Predictions of a model fitted to DFT:

orthorhombic Pd₂RhTi₃ [Pmmm] by ML-DFT (r2SCAN) → plasma frequency ωp 4.16 eV
orthorhombic InBa₃N₃ [Cmcm], (001) face, from the bulk band edges by ML-DFT (r2SCAN) → ionisation energy 2.60 eV